Estimated by a model fitted to DFT

3C-silicon carbide (No. 216), Mg substituting for C next to Na substituting for C (MgC–NaC)
functional: estimated HSE06 hybrid DFT
remark: shallow levels aren't counted
ε(+/0) − E_v: 1.31 eV

aluminum nitride, As substituting for N next to an Al interstitial (As(N)–Al(i))
functional: ML-estimated HSE06 hybrid DFT
remark: shallow levels aren't counted
ε(+/-) − E_v: 5.12 eV

rutile GeO2 (P42/mnm), Se on O's site next to a vacancy of O
functional: ML-estimated HSE06 hybrid DFT
association energy (p-type limit, E_F = E_v, isolated defects minus complex): -0.63 eV

bixbyite indium oxide (No. 206), Hf substituting for In next to Sb substituting for In (HfIn–SbIn)
functional: estimated HSE06 hybrid DFT
association energy (n-type limit, E_F = E_c, isolated defects minus complex): -0.63 eV

gallium arsenide, S substituting for As next to Ta substituting for Ga (SAs–TaGa)
functional: surrogate HSE06 hybrid DFT
remark: shallow levels aren't counted
ε(2+/+) − E_v: 0.34 eV

α-quartz silica (No. 154), vacancy-mediated I diffusion on the O sublattice, q = +3
functional: estimated r2SCAN meta-GGA
migration barrier: 3.82 eV

2H-tungsten diselenide, vacant W site next to a Fe interstitial (Va(W)–Fe(i))
functional: ML-HSE06 hybrid DFT
association energy (Va(W)²⁻ + Fe(i)⁰ → (Va(W)-Fe(i))²⁻, isolated defects minus complex): 2.25 eV

hexagonal lanthanum oxide (No. 164), Cd substituting for La next to a vacant O site (CdLa–VO)
functional: ML-HSE06 hybrid DFT
remark: shallow levels aren't counted
E_c − ε(-/2-): 0.34 eV